Estimated by a model fitted to DFT

Calculations on Sn occupying one C site in the first coordination shell of Al substituting for Si in 4H-SiC with ML-HSE06 (remark: shallow levels aren't counted) yield a transition level below conduction band (0/-1) of 1.52 eV.
With estimated HSE06, we obtain for S on N's site next to Sr on Ga's site in wurtzite GaN a binding energy (positive if they attract) (Fermi level at mid-gap) of 0.39 eV.
Calculations on the N interstitial as a nearest neighbour of Si at an interstitial site in diamond cubic Si (Fd-3m) with surrogate HSE06 (remark: shallow levels aren't counted) yield a ε(+1/-1) above the valence band maximum of 1.09 eV.
Calculations on vacancy-mediated Al diffusion in ZrO2 (P21/c) (monoclinic, on Zr's site, paired with a vacancy of Zr, charge -5) with ML-estimated HSE06 yield a diffusion barrier of 2.25 eV.